ML-DFT-r2SCAN predicts that monoclinic Pb$_{2}$GdSbO$_{6}$ in No. 12 (remark: without LO-TO splitting) has a top zone-centre optical mode of 710 cm-1.
ML-r²SCAN+rVV10 gives a-Si$_{0.39}$Al$_{0.33}$Y$_{0.28}$O$_{1.45}$N$_{0.16}$ (remark: a learned potential made the glass) a density of 3.54 g/cm³.
ML-r²SCAN+rVV10 predicts that a-Hf$_{0.61}$La$_{0.36}$Si$_{0.03}$O$_{0.89}$N$_{0.62}$ (remark: a learned potential made the glass) has a formation energy of -2.86 eV per atom.
ML-DFT-r2SCAN predicts that tetragonal Hf$_{4}$CuNi in No. 97 has a bulk modulus B$_{0}$ of 134 GPa.
ML-DFT-r2SCAN predicts that tetragonal InGa$_{6}$Au$_{3}$ in No. 129 has an enthalpy of formation of -0.13 eV per atom.
ML-r²SCAN+rVV10 predicts that two-layer Bi$_{2}$S$_{3}$ (remark: this method failed a lab check) has an ideal work of separation of 0.271 J m⁻².
ML-DFT-HSE06 gives a monoclinic Sr$_{2}$Zr$_{3}$O$_{8}$(1 0 0) slab in No. 12 (from the bulk band edges) an IP of 4.48 eV.
ML-r²SCAN+rVV10 gives TlCuZrSe3 in Cmcm an effective mass of electrons of 0.67 m_e.
ML-r²SCAN+rVV10 with HSE06 band edges predicts that Fm-3m Rb2Se(111) on P63/mmc K3As(10-11) has a valence band offset of the film with respect to the substrate of -1.60 eV.
ML-r²SCAN+rVV10 predicts that a dilute S solute in Sb in R-3m has a solution energy relative to the elemental solute of 0.23 eV.
ML-DFT-r2SCAN gives orthorhombic Mg$_{8}$ZrSc$_{6}$In$_{3}$Ag in No. 38 a Drude plasma energy ħΩ_p of 2.44 eV.
ML-r²SCAN with HSE06's shift gives amorphous Si94Co6 oxynitride with 54% N (remark: a learned potential made the glass; this method failed a lab check) an estimated Tauc gap of 4.22 eV.
ML-r²SCAN0 gives monoclinic CaSc$_{4}$Ge$_{5}$O$_{17}$ in No. 11 a static ε$_{r}$ of 10.5.
ML-DFT-r2SCAN predicts that orthorhombic NaTaS$_{3}$ in No. 63 (temp. 300 K) has a κ$_{lat}$ without phonon-isotope scattering of 2.77 W/m-K.
ML-GW (G₀W₀@r²SCAN) predicts that monoclinic Lu$_{2}$Pt$_{2}$O$_{7}$ in No. 12 has an estimated energy band gap of 3.36 eV.
ML-DFT-HSE06 predicts that tetragonal Ca$_{2}$MgBeZn$_{4}$Te$_{8}$ in No. 82 has an estimated energy band gap of 2.58 eV.